Machine-learning estimates, not calculations

compound & space group & system & theory & result \\
\hline
α-quartz SiO2 & P3221 & Zn on Si's site next to interstitial C & ML-HSE06 hybrid DFT & binding energy E$_{b}$ (positive means attraction) for (Zn$_{Si}$-C$_{i}$) (q = -2) from Zn$_{Si}$ (q = -2) + C$_{i}$ (q = 0) 0.54 eV \\
monoclinic HfO$_{2}$ & P2$_{1}$/c, monoclinic & C–Ba defect pair (C$_{i}$–Ba$_{Hf}$) & surrogate HSE06 hybrid DFT & binding energy E$_{b}$ (positive means attraction) for (Ba$_{Hf}$-C$_{i}$) (q = +2) from Ba$_{Hf}$ (q = -2) + C$_{i}$ (q = +4) 2.84 eV \\
α-Al$_{2}$O$_{3}$ & - & P–C defect pair (PAl–CO) & ML-predicted HSE06 hybrid DFT & binding energy E$_{b}$ (positive means attraction) for neutral defects 5.16 eV \\
AlN & - & H–Ba defect pair (H$_{i}$–Ba$_{Al}$) & estimated HSE06 hybrid DFT & binding energy E$_{b}$ (positive means attraction) for (Ba$_{Al}$-H$_{i}$) (q = 0) from Ba$_{Al}$ (q = -1) + H$_{i}$ (q = +1) 1.85 eV \\
4H-SiC & - & O–Na defect pair (O$_{i}$–Na$_{i}$) & ML-predicted HSE06 hybrid DFT & binding energy E$_{b}$ (positive means attraction) for neutral defects 0.73 eV \\